- Pt16Si15Sb (Cm): ML-r2SCAN meta-GGA K0 180 GPa
- gallium cobalt oxide GaCo3O6 (R-3), Mg substitutional on Ga (MgGa): ML-DD-RSH-CAM (remark: further charges may be stable) (-1/0) charge transition level above the VBM 1.10 eV
- CoSi/AlN(000-1): ML-r2SCAN with HSE06 band edges (remark: this method failed a lab check) n-type Schottky barrier height 1.79 eV
- strontium lutetium oxide SrLu2O4 (P-1): ML-r2SCAN+rVV10 K0 132 GPa
- amorphous As23Se57Te20: an ML model of a learned potential mass per unit volume 4.60 g/cm³
- Cd3GeO (Pmc2_1): ML-DFT (PBEsol) shear modulus G 18.4 GPa
- NiSi2/AlAs(110): ML-r2SCAN meta-GGA areal energy density of the interface 1.06 J/m^2
- magnesium hafnium zirconium nitride MgHf2Zr3N6 (C2/m): ML-HSE06 hybrid DFT predicted electronic band gap 0.00 eV
- ordered Ba0.5Ca0.5O (R-3m): ML-r2SCANh low-frequency dielectric constant 27.9
- Cr2Sc3As2S15 (P-1): ML-r2SCAN and r2SCAN+rVV10 low-frequency dielectric constant 11.1
- Bi2O2Te (P-3m1): ML-r2SCAN meta-GGA low-frequency dielectric constant 122
- P21/c MoO2(10-1) on C2/c LaNbO4(010), fit 2: ML-r2SCAN+rVV10 with HSE06 band edges (remark: this method failed a lab check) n-type Schottky barrier height 1.86 eV
- amorphous Cu85Pb15: ML-r2SCAN meta-GGA (remark: a learned potential made the glass; the modulus is about 15% above a fully relaxed glass's) tensile modulus 60 GPa
- calcium thorium fluoride Ca2ThF8 (C2/m), (001)-oriented surface, from the bulk band edges: ML-HSE06 hybrid DFT IP 9.91 eV
- intermetallic Zr3SnPt3(20-1) surface (C2/m): ML-r2SCAN meta-GGA work function 3.94 eV
- calcium yttrium selenide CaY3Se4 (I4/mmm): ML-DFT (PBEsol) predicted electronic band gap 0.00 eV